| Formula | Space group | System | Functional | Remark | Result |
|---|---|---|---|---|---|
| KMg7Ga8O16 | R3m | - | ML-r2SCAN | - | ΔHf -2.26 eV atom⁻¹ |
| ordered W0.5Mo0.5Se0.5S1.5 | P3m1 | at T = 300 K | ML-r2SCAN+rVV10 | - | isotopically pure lattice thermal conductivity 92 W/(m·K) |
| Sm2Zn(SO4)2(TeO3)2 | P-1 | - | ML-r2SCAN | 4f levels left out | predicted electronic band gap 4.65 eV |
| Ac3H3Se2S4 | P-1 | - | ML-r2SCAN+rVV10 | - | hole eff. mass 1.48 m_0 |
| Lu3Sc2SbTe3S2 | P4/mmm | - | ML-r2SCAN+rVV10 | - | ΔHf -1.60 eV atom⁻¹ |
| non-crystalline antimony-tellurium-sulfur (19 at.% Sb, 11 at.% Te and 70 at.% S) | - | - | ML-r2SCAN+D3 | a learned potential made the glass | predicted E_gap (excl. tail states) 1.25 eV |
| Mg in Cu at 600 K | - | - | ML-r2SCAN | - | grain-boundary segregation free energy ΔG_seg -0.46 eV |
| Sm3In6CoRh2 | Pm-3m | (310) surface | ML-r2SCAN+rVV10 | - | surface energy 1.37 J m-2 |
| La2RhYS6 | P21/c | - | ML-r2SCAN | - | ΔHf -1.97 eV atom⁻¹ |
| AgZnBSe3 | P63/m | - | ML-HSE06+D3 | without LO-TO splitting | maximum zone-center phonon frequency (no LO-TO splitting) 770 cm-1 |
| Na5ICl4 | R-3m | Al on Na's site | ML-r2SCAN+rVV10 with HSE06 band edges | further charges may be stable | trap level Et − Ev (+/0) 2.78 eV |
| Mg2Zr3Sc9IrAu18(0001) | P-3m1 | - | ML-r2SCAN | - | work function φ 4.08 eV |
| Ba2ZnAs2 (010) [Ibam]/NiO (100) [Fm-3m] heterointerface | - | - | ML-r2SCAN+rVV10 with HSE06 band edges | - | valence band offset of the film with respect to the substrate 1.78 eV |
| disodium tetrasulfide (NaS2) | I-42d | - | ML-r2SCAN | - | predicted electronic band gap 2.32 eV |
| interface between SrGe and AlGaSb2 (001) | - | - | ML-r2SCAN with HSE06 band edges | this method failed a lab check | electron Schottky barrier 0.24 eV |
| CoNiCrO4 | Imma | - | ML-r2SCAN+U and HSE06 | - | static dielectric constant κ 9.2 |
| F2SbAs | I-42d | As interstitial (As(i)) | ML-r2SCAN+rVV10 with HSE06 band edges | further charges may be stable | trap level Et − Ev (0/-) 0.93 eV |
| Ti2HgIn3(131) | Cmmm | - | an ML model of the study of adsorption in HSE06 (starting from r2SCAN's structures) | - | H adsorption energy (HSE06) -0.65 eV |
| non-crystalline Si-La-Al-O (cation ratio Si:La:Al = 45:35:20) | - | - | ML-r2SCAN+rVV10 | a learned potential made the glass | mass density ρm 4.12 g/cc |
| non-crystalline Si-Ga-Al-O (cation ratio Si:Ga:Al = 64:23:13) | - | - | ML-r2SCAN+rVV10 | a learned potential made the glass | energy of formation from the elements -2.75 eV atom⁻¹ |
| K5Au3Hf4O12 | P-62m | - | ML-r2SCAN | - | modulus of rigidity 41.8 GPa |
| Hg0.125Zn0.875S0.125Se0.875/AlxGa1−xP (x = 0.9375) interface, (110) orientation, at the in-plane lattice constant of AlAs0.6875Sb0.3125 | - | - | ML-HSE06 + spin-orbit coupling | this method failed a lab check | conduction band offset of the second layer with respect to the first layer 0.23 eV |
| SrMg2As2 | P-3m1 | neutral Mg vacancy, Mg-rich | ML-r2SCAN | - | E_form 3.77 eV |
| film of Li2O (111) [Fm-3m] on InGaP2 (001) [P-4m2] [zincblende (100)] | - | - | ML-r2SCAN+rVV10 | this method failed a lab check | separation work 0.82 J m-2 |
| Bi in the Ru matrix (T = 550 K) | - | - | ML-r2SCAN | - | grain-boundary segregation free energy ΔG_seg -1.06 eV |
| OsN | P-6m2 | vacancy-mediated N self-diffusion, path: the easiest | ML-r2SCAN on a learned potential's paths | - | migration barrier Em 2.43 eV |
| P42/mmc PtS(101) on R-3m Sb(0001) | - | - | ML-r2SCAN+rVV10 | this method failed a lab check | separation work 0.84 J m-2 |
| HgSn3Se7(11-20) | R-3 | from the bulk band edges | ML-HSE06 | - | VBM depth below vacuum 6.28 eV |
| In6SnGe2Te3(110) | I-42d | - | an ML model of the study of adsorption in HSE06 (starting from r2SCAN's structures) | - | O adsorption energy (HSE06) 0.69 eV |
| Hf3In5Ge3N2 | P2/m | - | ML-r2SCAN | - | modulus of rigidity 37.0 GPa |
| KTi7Sb2O7 | C2/m | - | ML-r2SCAN | - | bulk modulus B 70 GPa |
| a-Al0.8B0.2O1.5/Ga2AsSb interface | - | - | ML-r2SCAN with hybrid band edges | a learned potential made the glass; this method failed a lab check | conduction band discontinuity (insulator relative to the semiconductor) 3.01 eV |